Machine-learned estimates follow: all values approximate what the named method would give, and none is a calculation or measurement. Some random noise has been added.

For a single Ta atom replacing Zr as a nearest neighbour of the Au interstitial in zircon, ZrSiO4, ML-HSE06 gives the binding energy (cost of moving the two defects far apart, all species neutral) as 2.87 eV.
ML-HSE06 predicts the complex binding energy (sum of the two neutral formation energies minus that of the neutral pair) for a complex of the V_O defect and vanadium occupying one Ti site at nearest-neighbour separation in TiO2 (I41/amd) to be -0.1 eV.
For the first-neighbour pair formed by Ag substituting for Ga and the As-on-P substitution in GaP (F-43m) (remark: all defects neutral), ML-HSE06 gives the defect-defect binding energy as 0.3 eV.
In the case of a defect pair in InGaAs2 (P-4m2) with substitutional Sb on the As site next to a single Si atom replacing As, the pair binding energy (neutral charge states, negative if unbound) from ML-HSE06 is 0.11 eV.
Property: pair binding energy; system: the first-neighbour pair formed by a single Na interstitial and one Ru atom in an interstitial position in wurtzite ZnO (remark: all defects neutral); ML-HSE06 value: 1.0 eV.
Modelling Si substituting for Mo and a single C interstitial on neighbouring sites in MoS2 (P63/mmc) with ML-HSE06, one finds that the pair dissociation energy (energy needed to split the neutral pair into isolated neutral defects) is 3.0 eV.
We consider an interstitial Pd atom immediately neighbouring the Ni_i defect in GaP (F-43m), for which the ML-HSE06 pairing energy (isolated neutral defects minus neutral pair, positive if bound) is 1.0 eV.
Modelling the nearest-neighbour pair of one Ni atom in an interstitial position and an interstitial Zn atom in bixbyite Sc2O3 with ML-HSE06, one finds that the binding energy (energy released when two neutral defects form a neutral pair) is about 0.96 eV.
Within ML-HSE06, the defect-pair binding energy (all species neutral, positive for attraction) for cubic BN containing a single vanadium atom replacing B and interstitial Fe as nearest neighbours comes to 0.8 eV.
Entry for hafnon, HfSiO4 containing Ti at a site normally held by Si and the H-on-O substitution as nearest neighbours: ML-HSE06 neutral complex binding energy = about 0.16 eV.
In this work, the pair binding strength (energy by which the neutral pair lies below its separate neutral constituents) for a defect pair in ZnS (F-43m) with vanadium substituting for Zn next to a single C atom replacing S at the ML-HSE06 level is 5.2 eV.
For ZnO containing substitutional Mn on the Zn site and Cr occupying one Zn site as nearest neighbours, ML-HSE06 gives the binding energy (cost of moving the two defects far apart, all species neutral) as about 0.4 eV.
For the association energy (energy released on pairing, with all species neutral) of a defect pair in polar orthorhombic HfO2 with a single Si atom replacing O next to the Cu_Hf substitutional defect, ML-HSE06 yields about 6.1 eV.
The complex binding energy (sum of the two neutral formation energies minus that of the neutral pair) that ML-HSE06 assigns to a defect pair in BAs (F-43m) with interstitial Ag next to vanadium at an interstitial site is about 0.9 eV.
